ML estimates for real and hypothetical materials.

| Compound | Space group | System | Theory | Remark | Result |
|---|---|---|---|---|---|
| NaLi17O9 | Imm2, No. 44 | - | ML-r2SCAN+rVV10 | - | mean lattice thermal conductivity with one isotope of each element at 300 K by the Boltzmann equation in r2SCAN 5.5 W/(m K) |
| BaLa2Pt9 (20-25) | R-3m, No. 166 | - | ML-DFT (r2SCAN) | - | work function 3.40 eV |
| LaP (21-30) | P6_3mc, No. 186 | - | ML-DFT (r2SCAN) | - | surface energy 0.74 J/m2 |
| HfTiTa2Al3 | P-6m2 | - | ML-r2SCAN, quasi-harmonic to first order | - | mean linear thermal expansion at 300 K by r2SCAN 7.3 10⁻⁶/K |
| ZrSiO4 (010) | Cmmm, No. 65 | from the bulk band edges | ML-DFT (r2SCAN) | - | ionization energy 7.48 eV |
| TlMn3Se3 | Fddd | - | ML-DFT (r2SCAN) | - | shear modulus 13.0 GPa |
| rock-salt ThP(100)/bcc Mo(100) | - | - | ML-r2SCAN+rVV10 | this method failed a lab check | work of separation 3.21 J/m² |
| PbTi0.25Zr0.75O3/KNbO3 heterojunction, (001) orientation, at the in-plane lattice constant of Sr0.5Pb0.5Hf0.75Ti0.25O3 | - | - | an ML model of a dielectric-dependent hybrid+SOC | this method failed a lab check | electron barrier from the first layer into the second -1.09 eV |